Estimates from a network trained on simulations.

compound & method & remark & interface separation energy [J/m2] \\
\hline
CuAu(101)/Ti-ended Ti2AlC(0001) (211 MAX structure) interface & ML-r2SCAN+rVV10 & this method failed a lab check & 4.24 \\
Ag(001) on PbF2(110) (fluorite structure) & ML-r2SCAN+rVV10 & this method failed a lab check & 0.48 \\
Bi(0001)/W2B(101) (CuAl2 structure) interface & ML-r2SCAN+rVV10 & this method failed a lab check & 2.03 \\
Os(0001) on Y2SiO5(001) (X2 oxyorthosilicate structure) & ML-r2SCAN+rVV10 & this method failed a lab check & 1.11 \\
Bi(0001)/Mg-ended KMgF3(001) (cubic perovskite structure) interface & ML-r2SCAN+rVV10 & this method failed a lab check & 0.23 \\
V(110)/LaB6(111) (calcium hexaboride structure) interface & ML-r2SCAN+rVV10 & this method failed a lab check & 3.55 \\
La(001)/WC-ended W2C(110) (ζ-Fe2N structure) interface & ML-r2SCAN+rVV10 & this method failed a lab check & 3.41 \\
RuAl(110)/ZnWO4(010) (wolframite structure) interface & ML-r2SCAN+rVV10 & this method failed a lab check & 1.14 \\
Ba(110) on NiSi(210) (MnP structure) & ML-r2SCAN+rVV10 & this method failed a lab check & 2.18 \\
W(110) on Pd-ended PdCoO2(0001) (delafossite structure) & ML-r2SCAN+rVV10 & this method failed a lab check & 5.86 \\
Ag(001)/ScN(001) (rock salt structure) interface & ML-r2SCAN+rVV10 & this method failed a lab check & 1.06 \\
Al(111)/InTaO4(010) (wolframite structure) interface & ML-r2SCAN+rVV10 & this method failed a lab check & 1.60 \\
Pd(111)/NbB(111) (CrB structure) interface & ML-r2SCAN+rVV10 & this method failed a lab check & 4.52 \\
Pb(111)/LiCl(001) (rock salt structure) interface & ML-r2SCAN+rVV10 & this method failed a lab check & 0.24 \\
TiAl(101) on C-ended WC(0001) (tungsten carbide structure) & ML-r2SCAN+rVV10 & this method failed a lab check & 6.34 \\
Ir(111)/KTaO3(110) (cubic perovskite structure) interface & ML-r2SCAN+rVV10 & this method failed a lab check & 0.96 \\